monoclinic K<sub>3</sub>In(AsO<sub>4</sub>)<sub>2</sub>(20-1) surface (space group C2/m, #12) by ML-r2SCAN -> specific surface energy 0.50 J/m^2
rhombohedral GeSe(11-20) surface (space group R3m, #160) by ML-r2SCAN -> specific surface energy 0.30 J/m^2
Mg3PdO4 (space group C2/m), (20-1) surface by ML-r2SCAN+rVV10 -> specific surface energy 1.17 J/m^2
(101)-oriented PrRu2Ge2 surface (space group I4/mmm, #139) by ML-r2SCAN -> specific surface energy 1.98 J/m^2
monoclinic Sr<sub>3</sub>As<sub>2</sub>S<sub>6</sub>(111) surface (space group P2<sub>1</sub>/c, #14) by ML-r2SCAN -> specific surface energy 0.37 J/m^2
monoclinic intermetallic Li<sub>3</sub>LaGa<sub>2</sub>(201) surface (space group C2/m, #12) by ML-PBEsol -> specific surface energy 0.77 J/m^2
rhombohedral intermetallic Ga<sub>8</sub>Ni(01-12) surface (space group R32, #155) by ML-r2SCAN -> specific surface energy 0.59 J/m^2
cubic intermetallic YScZn<sub>4</sub>(100) surface (space group F-43m, #216) by ML-r2SCAN -> specific surface energy 1.39 J/m^2
hexagonal zinc titanium oxide Zn<sub>2</sub>Ti<sub>3</sub>O<sub>8</sub>(11-20) surface (space group P6<sub>3</sub>mc, #186) by ML-r2SCAN -> specific surface energy 1.05 J/m^2
orthorhombic lanthanum lutetium erbium oxide La<sub>11</sub>LuEr<sub>20</sub>O<sub>48</sub>(001) surface (space group F222, #22) by ML-r2SCAN -> specific surface energy 1.32 J/m^2
tetragonal hafnium carbide Hf<sub>2</sub>C(110) surface (space group P4<sub>2</sub>/mnm, #136) by ML-r2SCAN -> specific surface energy 2.42 J/m^2
CaGdTl2 (space group Amm2), (010) surface by ML-r2SCAN -> specific surface energy 0.77 J/m^2
orthorhombic vanadium silicide V<sub>5</sub>Si(021) surface (space group Cmmm, #65) by ML-PBEsol -> specific surface energy 2.86 J/m^2
cubic intermetallic La<sub>2</sub>RuGa(111) surface (space group Fm-3m, #225) by ML-r2SCAN -> specific surface energy 0.80 J/m^2
cubic cesium potassium arsenide Cs<sub>2</sub>KAs(210) surface (space group F-43m, #216) by ML-r2SCAN -> specific surface energy 0.21 J/m^2
Nb3InC2 (space group P63/mmc), (0001) surface by ML-r2SCAN -> specific surface energy 1.90 J/m^2